Surrogate-model predictions

compound & method & remark & result \\
\hline
Cu$_{2}$SnTe$_{3}$(010)/La$_{2}$O$_{2}$S(0001) interface & ML-estimated r²SCAN+rVV10 & this method failed a lab check: work of separation & work of separation per unit area 0.37 J/m² \\
TiW(111) [bcc (111)]/Ru(0001) interface & ML-estimated r²SCAN+rVV10 & - & work of separation per unit area 5.08 J/m² \\
HfTe$_{2}$(0001)/ZrB$_{12}$(111) interface & ML-estimated r²SCAN+rVV10 & - & work of separation per unit area 0.5 J/m² \\
Cu$_{3}$Au(111)/NbN(001) (rock salt structure) interface & ML-estimated r²SCAN+rVV10 & this method has passed no lab check, and failed one on pairs that react & interface separation energy 1.9 J/m² \\
Y$_{3}$Ge$_{4}$(001)/ZrIr$_{3}$(111) interface & ML-estimated r²SCAN+rVV10 & - & work of separation per unit area 3.36 J/m² \\
ZrB$_{12}$(111)/ZnTe(111)B interface & ML-estimated r²SCAN+rVV10 & this method failed a lab check: work of separation & work of separation per unit area 0.89 J/m² \\
NbGa$_{3}$(101)/Sr(10$\bar{1}$0) interface & ML-estimated r²SCAN+rVV10 & - & work of separation per unit area 2.04 J/m² \\
RbBr(100)/KCl(100) interface & ML-estimated r²SCAN+rVV10 & - & work of separation per unit area 0.19 J/m² \\
Ca(001)/MoSi$_{2}$(001) (molybdenum disilicide structure) interface & ML-estimated r²SCAN+rVV10 & this method has passed no lab check, and failed one on pairs that react & interface separation energy 2.49 J/m² \\
Ga$_{2}$AsP(112) [zincblende (110)]/hexagonal MoS$_{2}$(0001) interface & ML-estimated r²SCAN+rVV10 & - & work of separation per unit area 0.26 J/m² \\
Pm-3m YbHg(110) on R-3m Bi2Te2S(0001) & ML-estimated r²SCAN+rVV10 & this method failed a lab check: work of separation & work of separation per unit area 1.13 J/m² \\
BaMoO$_{3}$(100)/Cu$_{3}$NbS$_{4}$(100) interface & ML-estimated r²SCAN+rVV10 & this method failed a lab check: work of separation & work of separation per unit area 1.4 J/m² \\
NbTe$_{2}$(10$\bar{1}$)/BiOF(001) interface & ML-estimated r²SCAN+rVV10 & this method failed a lab check: work of separation & work of separation per unit area 0.21 J/m² \\
V$_{3}$B$_{4}$(112)/cubic CdS(111)A interface & ML-estimated r²SCAN+rVV10 & this method failed a lab check: work of separation & work of separation per unit area 1.48 J/m² \\
TmIn$_{3}$(100)/Ba$_{2}$ZrO$_{4}$(001) interface & ML-estimated r²SCAN+rVV10 & this method failed a lab check: work of separation & work of separation per unit area 0.85 J/m² \\
P6/mmm ScB2(11-20) on R-3m GaGeTe(0001) & ML-estimated r²SCAN+rVV10 & this method failed a lab check: work of separation & work of separation per unit area 0.74 J/m² \\
FePt(101)/PdTe$_{2}$(0001) interface & ML-estimated r²SCAN+rVV10 & - & work of separation per unit area 1.81 J/m² \\
Pd$_{4}$Se(100)/TiW(111) [bcc (111)] interface & ML-estimated r²SCAN+rVV10 & - & work of separation per unit area 5.53 J/m² \\
P4/mbm Hf3Ge2(111) on I4/mmm K2MgH4(001) & ML-estimated r²SCAN+rVV10 & this method failed a lab check: work of separation & work of separation per unit area 0.71 J/m² \\
IrGe(101)/TiSb$_{2}$(101) interface & ML-estimated r²SCAN+rVV10 & - & work of separation per unit area 2.08 J/m² \\
Sc(0001) on Sr-ended SrZrO3(010) (orthorhombic perovskite structure) & ML-estimated r²SCAN+rVV10 & this method failed a lab check: a work of adhesion's change between two substrates & interface separation energy 1.39 J/m² \\
RuS$_{2}$(100)/B$_{6}$O(10$\bar{1}$1) interface & ML-estimated r²SCAN+rVV10 & - & work of separation per unit area 1.95 J/m² \\
fcc Co(111)/CaMg$_{2}$Sb$_{2}$(0001) interface & ML-estimated r²SCAN+rVV10 & this method failed a lab check: work of separation & work of separation per unit area 1.68 J/m² \\
WTe$_{2}$(001)/Ho(0001) interface & ML-estimated r²SCAN+rVV10 & - & work of separation per unit area 1.79 J/m² \\